Estimates, from a fitted model

# ML-estimated mean atomic volume [Å³]; ML-estimated Young modulus [GPa]; ML-estimated Debye characteristic temperature [K]; ML-estimated bulk modulus [gigapascals]; ML-estimated total thermal conductivity [W/mK]
Na2NiSi4O10 12.72, 78, 501, 63, 2.49
La3W(ISe2)3 29.8, 45.8, 174, 36.3, 0.56
Ti7BH7O3 8.64, 207, 684, 155, 11.8
Ca4GaS8Ta 22.5, 66, 300, 55, 1.04
K6MgSe4 32.7, 25.5, 203, 21.6, 1.26
BiH12C6Se2I3 15.99, 13.2, 158, 10.5, 1.76
AgH2N 11.26, 27.5, 217, 25.1, 2.10
Rb2PrNb2ClO7 17.24, 92, 324, 59, 1.22
CaZrS2.82O0.18 21.1, 94, 354, 77, 1.52
In0.01Sm0.99ScO3 12.68, 221, 515, 175, 2.89
Cu0.94Mn0.06Nd2Ge2O8 13.81, 123, 392, 115, 3.11
Pb0.05Cs0.95Er6CI12 37.4, 25.7, 126, 19.6, 0.52
YBaCo1.7Fe2.3O7 13.16, 130, 383, 113, 3.05
Hf3Pt2Si6 (hafnium platinum silicide) 15.84, 235, 372, 176, 11.8
Er0.97Tm0.03Tl3 intermetallic 25.2, 47.2, 135, 55, 31.5
CaB2Ir2O8 10.59, 157, 421, 136, 4.93
CsTi3Ge2P6O25 13.70, 113, 493, 55, 2.69
SrTi2 intermetallic (No. 227) 26.0, 46.3, 237, 46.5, 8.8
BaH4IrO2F6 11.76, 36.0, 248, 27.9, 1.09
CuC6Hg5H4 14.81, 34.0, 172, 32.6, 2.50
Sm3SiO6Br 15.06, 134, 369, 113, 1.72
Cs4Hf3Te14 (cesium hafnium telluride) 37.5, 29.7, 142, 22.0, 0.62
Mg2OsTe5.7Se0.3 (No. 225) 26.4, 66, 207, 55, 1.07
SnNiCo2 intermetallic 12.86, 171, 353, 178, 50